Machine-learned estimates follow: all values approximate what the named method would give, and none is a calculation or measurement. Some random noise has been added.

With the ML-r2SCAN functional, the relaxed work of separation (impurity left on the energetically preferred surface) for an overlayer of Pb(111) on TaN(10-10) (tungsten carbide structure) with Mg at a coverage of 0.88 ML at the buried interface (remark: not checked against measurements) works out to about 1.1 J/m^2.
The ML-r2SCAN functional places the segregation energy for one Al atom in an interstitial position at the junction of Au (fcc) and Si(110) (remark: an idealized interface) at -4.0 eV.
We consider Sr(001) on Zr-terminated ZrB2(0001) (aluminium diboride structure) with 7.7e14 atoms/cm² of F where the two meet (remark: not checked against measurements), for which the ML-r2SCAN relaxed film-substrate work of separation is 0.9 J/m^2.
For diamond-cubic germanium containing an interstitial Ru atom attached to the vacancy-dopant cluster SiV (remark: all defects neutral), the stepwise interstitial binding energy at the ML-HSE06 level of theory is 4.47 eV.
Q: What is the ML-HSE06 E_bind (neutral pair from neutral constituents, positive means attraction) for interstitial Zn adjacent to substitutional Cu on the Mo site in 2H-MoS2? A: 2.0 eV.
